Estimated by a model fitted to DFT

ML-predicted r²SCAN+rVV10 predicts that WN (0001) on top of Pd3Sn (100) has an interfacial work of separation of 4.83 J/m².

ML-predicted r²SCAN+rVV10 gives Li(110) on Ti-ended Ti2SnC(0001) (211 MAX structure) (remark: this method has passed no lab check, and failed one on pairs that react) an interfacial work of separation of 2.04 J/m².

ML-predicted r²SCAN+rVV10 gives P4/nmm BiOCl(001) on Fm-3m RbBr(100) an interfacial work of separation of 0.17 J/m².

ML-predicted r²SCAN+rVV10 predicts that YSi (111) on top of CdO (100) (remark: this method failed a lab check: work of separation) has an interfacial work of separation of 1.85 J/m².

ML-predicted r²SCAN+rVV10 gives P63/mmc Er(0001) on C2/m Ga4GeO8(001) (remark: this method failed a lab check: work of separation) an interfacial work of separation of 3.81 J/m².

ML-predicted r²SCAN+rVV10 predicts that B6O (01-12) on top of GdTaO4 (001) has an interfacial work of separation of 2.69 J/m².

ML-predicted r²SCAN+rVV10 gives FeCo (110) on top of Dy (0001) an interfacial work of separation of 3.45 J/m².

ML-predicted r²SCAN+rVV10 predicts that La (001)/B-ended AlB2 (0001) (remark: this method has passed no lab check, and failed one on pairs that react) has an interfacial work of separation of 3.55 J/m².

ML-predicted r²SCAN+rVV10 gives MoP2 (010) on top of Hf2Si (211) an interfacial work of separation of 3.05 J/m².

ML-predicted r²SCAN+rVV10 predicts that P63/mmc TaS2(0001) on P4/mbm Nb3B2(100) has an interfacial work of separation of 2.26 J/m².

ML-predicted r²SCAN+rVV10 gives Cmcm Zr3AlN(010) on Pm-3m LaPb3(111) an interfacial work of separation of 2.53 J/m².

ML-predicted r²SCAN+rVV10 predicts that Re (0001)/C49-type TiSi2 (001) (remark: this method has passed no lab check, and failed one on pairs that react) has an interfacial work of separation of 4.01 J/m².

ML-predicted r²SCAN+rVV10 gives Imm2 Cu2GeTe3(010) on Fm-3m SrF2(110) (remark: this method failed a lab check: work of separation) an interfacial work of separation of 0.43 J/m².

ML-predicted r²SCAN+rVV10 predicts that HfSi (210) on top of tetragonal ZrO2 (001) (remark: this method failed a lab check: work of separation) has an interfacial work of separation of 1.83 J/m².

ML-predicted r²SCAN+rVV10 predicts that CaF2 (110) on top of BeS (110) has an interfacial work of separation of 0.78 J/m².

ML-predicted r²SCAN+rVV10 predicts that BaPd (010) on top of LaOF (100) (remark: this method failed a lab check: work of separation) has an interfacial work of separation of 0.57 J/m².